formula  space group  theory  reflectance (650 nm) [%]
Sr2CoPdSn4  Amm2, orthorhombic  ML-r2SCAN  44.4